LiCdNp₂O₈ [Cmm2, orthorhombic] was studied in ML-r²SCAN+U, where its formation energy equals -2.49 eV atom⁻¹. Within ML-DFT-HSE06, Mo on the vanadium site in V₂O₅ (vanadium(V) oxide) [Pnma, orthorhombic] (remark: further charges may be stable) is found to have a donor level (+1/0) above Ev of 2.69 eV. non-crystalline Sb₁₁Se₈₁Te₈ was studied in ML-r²SCAN+rVV10 (remark: a learned potential made the glass), where its formation energy E_f equals 0.04 eV atom⁻¹. Within ML-DFT-r2SCAN, HfZn2 on Si(111), with segregated B is found to have an interface energy of 0.53 J/m2. ordered WTe₀.₅Se₁.₅ [P6₃/mmc, hexagonal] (at 300 K) was studied in ML-r²SCAN+rVV10, where its isotopically pure κph equals 26.1 W m⁻¹ K⁻¹. Within ML-DFT-r2SCAN, Hf₂GeN₄ [Fddd, orthorhombic] (temperature: 300) is found to have an isotope-pure κph at T = 300 K, averaged over directions (BTE, r2SCAN) of 12.3 W m⁻¹ K⁻¹. Within ML-r²SCAN+rVV10 with HSE06 band edges, the Cd (0001)/single-layer SnSe₂ contact (remark: this method failed a lab check) is found to have an electron Schottky barrier of 0.02 eV. Within ML-DFT-r2SCAN, InCuAl₄ [I4/mmm, tetragonal] is found to have a bulk resistivity at room temperature of 7.2 μΩ-cm. Sc₂Hf₄O₁₁ [Pmmn, orthorhombic] was studied in ML-DFT-HSE06, where its ε_inf equals 4.38. Within ML-r²SCAN+U+rVV10, Na2CdI4 [P21/m] is found to have a formation energy of -1.10 eV atom⁻¹. Dilute-limit Ca incorporation in C (carbon) [P6₃/mmc, hexagonal] was studied in ML-r²SCAN+rVV10, where its solution energy relative to the elemental solute equals 6.82 eV. a (110)-oriented TeSeO₄ surface [P4₂/n, tetragonal] was studied in ML-DFT-r2SCAN, where its E_surf equals 0.31 J/m2. Within ML-DFT-r2SCAN, amorphous La44Ta40Si16 oxide (remark: a learned potential made the glass) is found to have an energy of formation of -3.31 eV atom⁻¹. Within an ML model of the study of a defect (r²SCAN+rVV10, against HSE06's band edges, with one trapped carrier's self-interaction removed), Sb on the Se site in NaInSe₂ [R3̄m, rhombohedral] (remark: further charges may be stable) is found to have a defect formation energy (DFE) with EF at the center of the band gap, under defect-favoring growth conditions of 1.43 eV. a film of P3̄m1 Sb₂Te (0001) on P2/c GdTaO₄ (001) was studied in ML-r²SCAN+rVV10 with HSE06 band edges (remark: this method failed a lab check; 4f levels left out), where its electron Schottky barrier equals 1.55 eV. Within ML-r²SCAN+U, a (011̄2)-oriented BaCo₂(VO₄)₂ surface [R3̄, rhombohedral] (from the bulk band edges) is found to have an ionisation energy of 6.46 eV.